Within ML-r2SCAN with HSE06 band edges, H$_{i}$ in orthorhombic LAO (space group Cmcm) (in the growth that favours it most) (remark: further charges may be stable) is found to have an E$_{form}$ (E$_{F}$ at midgap) of 0.92 eV. cubic Bi$_{3}$SnIn$_{5}$ (space group P-43m) was studied in ML-r2SCAN+rVV10, where its ΔH$_{f}$ equals 0.05 eV atom⁻¹. Within ML-r²SCAN, monoclinic Ga$_{3}$ScN$_{4}$ (space group Cm) is found to have a low-frequency dielectric constant of 10.8. trigonal Ca$_{2}$SrAs$_{2}$ (space group P-3m1) was studied in ML-HSE06, where its predicted energy gap equals 2.21 eV. Within ML-HSE06, triclinic BeLa$_{14}$Ca$_{6}$Si$_{7}$O$_{42}$ (space group P1) is found to have a ΔH$_{f}$ of -3.36 eV atom⁻¹. Migration of the iron vacancy in antiperovskite GaFe$_{3}$C (path: the easiest) was studied in ML-r2SCAN on a learned potential's paths, where its migration barrier E$_{m}$ equals 1.24 eV. Within ML-r²SCAN, trigonal Sc$_{2}$Sm$_{2}$BaO$_{7}$ (space group P3m1) is found to have a G of 74 GPa. a film of a-Nb$_{0.6}$Hf$_{0.4}$O$_{1.4}$N$_{0.6}$ on InGaAs$_{2}$ was studied in ML-r2SCAN with hybrid band edges (remark: a learned potential made the glass; this method failed a lab check), where its ΔE$_{c}$ (Nb$_{0.6}$Hf$_{0.4}$O$_{1.4}$N$_{0.6}$ relative to InGaAs$_{2}$) equals 1.16 eV. a body-centered cubic Li(100)/calcium ferrite-type SrIn$_{2}$O$_{4}$(100) junction was studied in ML-r2SCAN+rVV10 (remark: this method failed a lab check), where its W$_{sep}$ equals 2.85 J m-2. Within ML-r²SCAN, a dilute Bi solute in Cu (space group Fm-3m) is found to have a heat of solution ΔH$_{sol}$ from the pure element of 1.93 eV. the hexagonal MoLu$_{6}$Sb$_{2}$(11-21) surface (space group P-62m) was studied in ML-r2SCAN+rVV10, where its surface energy per unit area equals 1.36 J m-2. Within ML-r2SCAN with hybrid band edges, a film of a-Y$_{0.9}$B$_{0.1}$O$_{1.5}$ on 4H-SiC (remark: a learned potential made the glass; this method failed a lab check) is found to have a ΔE$_{c}$ (Y$_{0.9}$B$_{0.1}$O$_{1.5}$ relative to 4H-SiC) of 0.15 eV. CsKRb2ZrPo4 (space group P212121) (temperature: 300) was studied in ML-r2SCAN+rVV10, where its isotropic average of the lattice thermal conductivity tensor at 300 K without isotopic disorder (phonon Boltzmann equation, r2SCAN meta-GGA) equals 0.240 W/mK. 4H-SiC(0001) contacted by Pt$_{2}$Sn$_{3}$ was studied in ML-r²SCAN, where its interfacial energy per unit area (γ$_{int}$) equals 1.36 J m-2. A pair of Al_Ni and Ni_Al antisite defects in tetragonal Al$_{3}$Ni$_{4}$B$_{2}$ (space group P4/mmm) (charge: 0) was studied in ML-r²SCAN, where its defect formation energy E$_{form}$ of a closely spaced antisite pair equals 1.48 eV. Within ML-r2SCAN, quasi-harmonic to first order, In3Nb3W4B20 (space group Imm2) is found to have an average linear CTE at 300 K (r2SCAN) of 5.9 10⁻⁶/K.